formula, space group, case, functional, remark, result
VIn2CuNi3O9, No. 12, -, ML-r2SCAN+U, -, effective mass of a hole (m*_h) 4 m0
"TiO2 (110) [P4_2/mnm] contacted by cubic TiRu (110), coincidence cell 2", -, -, ML-r2SCAN+rVV10 with HSE06 band edges, this method failed a lab check, n-type barrier height 0.4 eV
Ba2ScPaO6, No. 225, "neutral O vacancy, under oxygen-rich conditions", ML-r²SCAN, -, defect formation energy 6.7 eV
Ir2MnGe(011) surface, No. 8, -, ML-RPBE, -, RPBE-calculated oxygen adsorption energy ΔE_O* 0.4 eV
lanthanum sulfobromide (LaSBr), No. 14, -, ML-HSE06, -, predicted band-gap energy 3.8 eV
KBiS2, P41212, -, ML-HSEsol, -, heat of formation -0.8 eV atom⁻¹
cubic SrSe (100)/hexagonal In2Se3 (10-10), -, -, ML-r2SCAN+rVV10 with HSE06 band edges, -, valence band offset ΔE_v (positive if lower in the substrate) 0.0 eV
tetragonal BaSe3 (100)/rhombohedral RbLaO2 (0001), -, -, ML-r2SCAN+rVV10 with HSE06 band edges, -, valence band offset ΔE_v (positive if lower in the substrate) -0.9 eV